This document contains no calculations or measurements, only machine-learned estimates of what each named method would give. Some random noise has been added.

Next is a substitutional Sn dopant neighboring a substitutional Ni dopant (SnSi–NiSi) in diamond cubic Si, where ML-DFT-HSE06 puts the complex binding energy for neutral defects (positive = bound) at 0.5 eV.
The table lists the ML-DFT-HSE06 binding energy (energy released on pairing) for neutral pair from neutral constituents for a Br–Al defect pair (Br$_{Ge}$–Al$_{i}$) in zinc blende GeSi (ordered alloy phase) as about 3.38 eV.
Here the total binding energy (fully separated minus clustered, neutral charge states throughout) for a vacancy decorated with one S and three Al on adjacent substitutional sites in α-Ge is given by ML-DFT-HSE06 as about 3.7 eV.
The ML-DFT-HSE06 prediction for the Eb (neutral defects, energy cost of separating the pair) of a Ru interstitial next to a substitutional Au impurity in α-germanium is 1.11 eV.
Property: binding energy of the complex (> 0 is attractive) for neutral pair from neutral constituents; system: a tantalum interstitial defect paired with a palladium-for-silicon substitution in zinc-blende SiGe (ordered alloy); ML-DFT-HSE06 value: about 2.3 eV.
